Output of a DFT surrogate for real and hypothetical materials.

At the ML-r2SCAN+rVV10 level, amorphous Si50Au42Pb4B4 oxynitride with 47% N (remark: a learned potential made the glass) shows a density of 5.9 g/cm³.

According to ML-r2SCAN+rVV10, Lu₀.₃₇Ti₀.₂₆W₀.₂₂Te₀.₁₅O₂.₀₄ glass (remark: a learned potential made the glass) has a density of 6.6 g/cm³.

According to ML-r2SCAN+rVV10, Si₀.₇₄B₀.₁₉Ti₀.₀₇O₁.₉₁ glass (remark: a learned potential made the glass) has a density of 2.2 g/cm³.

At the ML-r2SCAN+rVV10 level, Nb₀.₅₉Zr₀.₄₁O₂.₂₉ glass (remark: a learned potential made the glass) shows a density of 4.9 g/cm³.

At the ML-r2SCAN+rVV10 level, hafnium oxynitride glass (N/(N+O) = 0.74) (remark: a learned potential made the glass) shows a density of 10.3 g/cm³.

According to ML-r2SCAN+rVV10, Hf₀.₃₇La₀.₂₇Ti₀.₁₉Al₀.₁₇O₁.₇₈ glass (remark: a learned potential made the glass) has a density of 6.6 g/cm³.

At the ML-r2SCAN+rVV10 level, Si₀.₆₉Ca₀.₁₆Al₀.₁₅O₁.₇₆ glass (remark: a learned potential made the glass) shows a density of 2.5 g/cm³.

At the ML-r2SCAN+rVV10 level, Zn₀.₇₁Sn₀.₂₃Al₀.₀₆O₁.₂₆ glass (remark: a learned potential made the glass) shows a density of 5.8 g/cm³.

According to ML-r2SCAN+rVV10, amorphous As55Mg23Co22 oxide (remark: a learned potential made the glass) has a density of 4.3 g/cm³.

According to ML-r2SCAN+rVV10, amorphous Bi18Al10Se34Te38 (remark: a learned potential made the glass) has a density of 5.5 g/cm³.

At the ML-r2SCAN+rVV10 level, amorphous Si55Fe45 oxynitride with 50% N (remark: a learned potential made the glass) shows a density of 3.7 g/cm³.

At the ML-r2SCAN+rVV10 level, Sn₀.₅₃Zn₀.₃₃In₀.₁₄Ox glass (remark: a learned potential made the glass) shows a density of 6.4 g/cm³.

At the ML-r2SCAN+rVV10 level, silicon boron oxynitride glass (B/(Si+B) = 0.45, N/(N+O) = 0.32) (remark: a learned potential made the glass) shows a density of 2.2 g/cm³.

At the ML-r2SCAN level, amorphous W54Ni46 (remark: a learned potential made the glass) shows a density of 15.6 g/cm³.

At the ML-r2SCAN level, glassy Co₀.₈Zr₀.₀₆B₀.₁₄ (remark: a learned potential made the glass) shows a density of 8.4 g/cm³.

At the ML-r2SCAN+rVV10 level, amorphous Mo70Ta30 oxide (remark: a learned potential made the glass) shows a density of 5.4 g/cm³.

At the ML-r2SCAN+rVV10 level, B₀.₆₄Bi₀.₃₂La₀.₀₄O₁.₅ glass (remark: a learned potential made the glass) shows a density of 5.3 g/cm³.

According to ML-r2SCAN+rVV10, amorphous Zr94Mg6 oxide (remark: a learned potential made the glass) has a density of 5.4 g/cm³.

At the ML-r2SCAN+rVV10 level, amorphous Al62Si21B17 oxynitride with 17% N (remark: a learned potential made the glass) shows a density of 2.8 g/cm³.

According to ML-r2SCAN+rVV10, germanium lutetium aluminum oxynitride glass (Lu/(Ge+Lu+Al) = 0.35, Al/(Ge+Lu+Al) = 0.17, N/(N+O) = 0.52) (remark: a learned potential made the glass) has a density of 6.5 g/cm³.

According to ML-r2SCAN+rVV10, hafnium oxynitride glass (N/(N+O) = 0.62) (remark: a learned potential made the glass) has a density of 10.2 g/cm³.

According to ML-r2SCAN, Pt₀.₁₄Si₀.₃₉N₀.₄₇ glass (remark: a learned potential made the glass) has a density of 5.5 g/cm³.

At the ML-r2SCAN+rVV10 level, Al₀.₆₉Ti₀.₂₅Zr₀.₀₆O₁.₆₆ glass (remark: a learned potential made the glass) shows a density of 3.6 g/cm³.

At the ML-r2SCAN+rVV10 level, La₀.₄₈Ga₀.₃₂Ti₀.₂O₁.₆ glass (remark: a learned potential made the glass) shows a density of 5.5 g/cm³.

According to ML-r2SCAN+rVV10, amorphous Ta56W20Al15Ti9 oxide (remark: a learned potential made the glass) has a density of 6.3 g/cm³.

At the ML-r2SCAN+rVV10 level, Ge₀.₂₂Te₀.₃₅Se₀.₄₃ glass (remark: a learned potential made the glass) shows a density of 4.8 g/cm³.

According to ML-r2SCAN+rVV10, amorphous Sn58In26Ga10Hf6 oxide (remark: a learned potential made the glass) has a density of 6.8 g/cm³.

According to ML-r2SCAN+rVV10, Ta₀.₄₉W₀.₃₈Ti₀.₁₃O₂.₆₂ glass (remark: a learned potential made the glass) has a density of 6.2 g/cm³.

At the ML-r2SCAN+rVV10 level, aluminum lanthanum oxynitride glass (La/(Al+La) = 0.29, N/(N+O) = 0.13) (remark: a learned potential made the glass) shows a density of 4.3 g/cm³.

At the ML-r2SCAN+rVV10 level, Ga₀.₄₂Zn₀.₃₃Sn₀.₁₆Al₀.₀₉O₁.₄₂ glass (remark: a learned potential made the glass) shows a density of 5.4 g/cm³.

At the ML-r2SCAN+rVV10 level, amorphous Si60Zr29Bi11 oxide (remark: a learned potential made the glass) shows a density of 3.8 g/cm³.

At the ML-r2SCAN+rVV10 level, amorphous Ta49Ge40Mo11 oxide (remark: a learned potential made the glass) shows a density of 5.8 g/cm³.